silver gallium telluride in P42/m, 300 K by ML-r2SCAN+rVV10 -> percent of heat-carrying phonon scattering due to four-phonon processes 23.2
samarium phosphate in I41/acd, 300 K by ML-r2SCAN meta-GGA -> percent of heat-carrying phonon scattering due to four-phonon processes 4.69
Ag3NbTe2S2 in Cmm2, 300 K by ML-r2SCAN+rVV10 -> percent of heat-carrying phonon scattering due to four-phonon processes 26.9
radium gallium nitride Ra3GaN3 in C2/m, 300 K by ML-r2SCAN meta-GGA -> percent of heat-carrying phonon scattering due to four-phonon processes 11.7
Rb14Mn2Be3Sb2P6 in P-1, 300 K by ML-r2SCAN+rVV10 -> percent of heat-carrying phonon scattering due to four-phonon processes 13.1
Zr(WO4)2 in C2/m, 300 K by ML-r2SCAN+rVV10 -> percent of heat-carrying phonon scattering due to four-phonon processes 17.5
CaAl2Sb2O7 in R32, 300 K by ML-r2SCAN meta-GGA -> percent of heat-carrying phonon scattering due to four-phonon processes 8.9
Al2Si2MoO11 in P1, 300 K by ML-r2SCAN+U+rVV10 -> percent of heat-carrying phonon scattering due to four-phonon processes 14.1
strontium indium tantalum oxide SrIn2Ta2O9 in Cmc21, 300 K by ML-r2SCAN meta-GGA -> percent of heat-carrying phonon scattering due to four-phonon processes 13.1
barium tin vanadium oxide BaSnV2O8 in P-3, 300 K by ML-r2SCAN meta-GGA -> percent of heat-carrying phonon scattering due to four-phonon processes 26.6
PbTi3O7 in R-3, at 300 K by ML-r2SCAN meta-GGA -> percent of heat-carrying phonon scattering due to four-phonon processes 11.1
barium calcium cadmium phosphide BaCaCdP2 in Cmc21, 300 K by ML-r2SCAN+rVV10 -> percent of heat-carrying phonon scattering due to four-phonon processes 5.9